Surrogate-model predictions

| Crystal | Case | Functional | Binding energy (C_O[2-] + Sc_La[0] ⇌ (C_O–Sc_La)[2-], positive = bound) [eV] |
|---|---|---|---|
| A-type lanthana | C_O–Sc_La complex | surrogate hybrid DFT (HSE06) | 0.33 |